Learned estimates of DFT results for known or invented materials (not first-principles results):

Formula	Symmetry	Case	Functional	Remark	Result
amorphous Si36Ge11Se53	-	-	ML-r²SCAN+D3	a learned potential made the glass	formation energy -0.2 eV/atom
TlIn26P27	F-43m	(331) surface	ML-r²SCAN+rVV10	-	surface energy 1.0 J/m²
amorphous Zr0.6Y0.4O1.8 on InGaAs2	-	-	ML-r²SCAN with hybrid band edges	a learned potential made the glass; this method failed a lab check	electron barrier 2.5 eV
Nb6Ru7	R-3m	-	ML-r²SCAN	-	shear modulus 78 GPa
Cd(0001) on Al-ended V2AlC(0001) (211 MAX structure)	-	-	ML-r²SCAN+rVV10	this method failed a lab check	work of separation 1.5 J/m²
La3Sn2Cl	#71	(103) slab	ML-r²SCAN	-	work function 3.5 eV
BiGaAl2O6	#15	-	ML-r²SCAN	-	energy of formation -2.4 eV per atom
CaBi6Se4(PSe4)4	I213	-	ML-r²SCAN	-	static permittivity 27
Pb(111) on B-ended TiB2(0001) (aluminium diboride structure)	-	-	ML-r²SCAN+rVV10	this method failed a lab check	work of separation 2.1 J/m²
Al16GeSi7Se8	#58	-	ML-r²SCAN	-	hole mass 0.8 m_e
P63/mmc Ru(10-11) on F-43m SiGe(110)	-	-	ML-r²SCAN+rVV10 with HSE06 band edges	this method failed a lab check	electron barrier 0.7 eV
BaPdSi3	I4mm	-	ML-r²SCAN	-	resistivity at 300 K 26 μΩ cm